Values estimated by a neural network for possibly hypothetical materials

When the (101̄3) glaserite-type K₃LuV₂O₈ surface is calculated with ML-DFT (r2SCAN), the ionisation energy is 5.81 eV.
When the (100) surface of PtSnS4 [P2/m] is calculated with ML-r2SCAN+rVV10, the ionisation energy is 6.44 eV.
When the (112̄0) K₇NaTi₄S₁₂ surface [#167] is calculated with ML-r2SCAN+rVV10, the ionisation energy is 4.30 eV.
We ran ML-DFT (r2SCAN) on the (100) Ga₂GeO₅ surface [#44] and found that its ionisation energy is 7.58 eV.
When the (010) SiC surface [#58] is calculated with ML-DFT (r2SCAN), the ionisation energy is 5.73 eV.
We ran ML-DFT (r2SCAN) on the (010) AgInS₂ surface [#14] and found that its ionisation energy is 5.95 eV.
When the (110) surface of CaGeN2 [I-42d] is calculated with ML-DFT (r2SCAN), the ionisation energy is 4.46 eV.
When the (111̄) wolframite-type InNbO₄ surface is calculated with ML-DFT (r2SCAN), the ionisation energy is 7.33 eV.
When the (021̄) Ra₄Nb₂O₉ surface [#2] is calculated with ML-DFT (r2SCAN), the ionisation energy is 3.97 eV.
When the (210) Be₂GeSiBN₅ surface [#5] is calculated with ML-DFT (r2SCAN), the ionisation energy is 5.79 eV.
When the (010) NaY₂AuS₄ surface [#63] is calculated with ML-DFT (r2SCAN), the ionisation energy is 3.87 eV.
When the (100) AlBr₃ surface [#14] is calculated with ML-r2SCAN+rVV10, the ionisation energy is 7.49 eV.
We ran ML-DFT (PBEsol) on the (111̄) vaterite-type GdBO₃ surface [#15] and found that its ionisation energy is 6.38 eV.
When the (40-3) surface of Ni3Al4O9 [C2/m] is calculated with ML-r2SCAN+rVV10, the ionisation energy is 5.22 eV.
We ran ML-DFT (r2SCAN) on the (001) Na₃BaSr₂As₂P surface [#38] and found that its ionisation energy is 2.54 eV.
When the (001) PbCrAgS₃ surface [#62] is calculated with ML-r2SCAN+rVV10, the ionisation energy is 4.38 eV.
When the (001) surface of KZnSb [Pbca] is calculated with ML-DFT (r2SCAN), the ionisation energy is 1.84 eV.
When the (010) Ba₄P₂Po surface [#64] is calculated with ML-r2SCAN+rVV10, the ionisation energy is 3.13 eV.
We ran ML-DFT (r2SCAN) on the (102) Nd₆Mg₃O₂P₂S₆F₂ surface [#6] (remark: 4f levels left out) and found that its ionisation energy is 4.50 eV.
We ran ML-DFT (r2SCAN) on the (112̄6) Sr₃SnO₄ surface [#160] and found that its ionisation energy is 3.47 eV.
When the (100) surface of KBeBiCrO6 [Pna21] is calculated with ML-DFT (r2SCAN), the ionisation energy is 6.42 eV.
We ran ML-r2SCAN+rVV10 on the (100) CuNbSnTe₃ surface [#17] and found that its ionisation energy is 4.53 eV.
When the (10-12) surface of GaBO3 [P6322] is calculated with ML-DFT (r2SCAN), the ionisation energy is 7.44 eV.
When the (10-1) surface of Bi2Zr6O15 [P21] is calculated with ML-r2SCAN+rVV10, the ionisation energy is 5.88 eV.